Machine-learning estimates, not calculations

| compound | functional | remark | W_sep [J m⁻²] |
|---|---|---|---|
| P213 RuSi(110) deposited on P-43m Cu3NbSe4(110) | ML-estimated r2SCAN+rVV10 | - | 1.35 |
| C2 Ni5Ge3(100) deposited on Fm-3m LaTe(100) | ML-estimated r2SCAN+rVV10 | - | 2.38 |
| P6/mmm MgB2(10-10) deposited on Im-3m Nb(110) | ML-estimated r2SCAN+rVV10 | - | 5.42 |
| Cmcm TiSi2(010) deposited on R-3c AlF3(01-12) | ML-estimated r2SCAN+rVV10 | this method failed a lab check: work of separation | 0.83 |
| P-6m2 WN(10-10) on R3m NiS(02-21) | ML-estimated r2SCAN+rVV10 | - | 0.83 |
| R-3m TlBiS2(01-12) deposited on R-3m RbTmS2(10-11) | ML-estimated r2SCAN+rVV10 | - | 0.69 |
| P6/mmm VB2(10-12) on P63/mmc V2AlC(0001) | ML-estimated r2SCAN+rVV10 | - | 4.79 |
| P-3m1 CaMg2Sb2(0001) deposited on Pnma BaCu2S2(001) | ML-estimated r2SCAN+rVV10 | - | 1.3 |
| Fm-3m Pt(100) on Cmcm Zr3AlN(001) | ML-estimated r2SCAN+rVV10 | - | 5.82 |
| P21/c MoO2(10-1) deposited on P21 Te2O5(001) | ML-estimated r2SCAN+rVV10 | this method failed a lab check: work of separation | 1.51 |
| P-62m TaN(10-10) deposited on I-42d CuInSe2(103) | ML-estimated r2SCAN+rVV10 | this method failed a lab check: work of separation | 2.54 |
| film of Pb(111) on antifluorite-structured Li2O(111) | ML-estimated r2SCAN+rVV10 | this method failed a lab check: a work of adhesion's change between two substrates | 0.35 |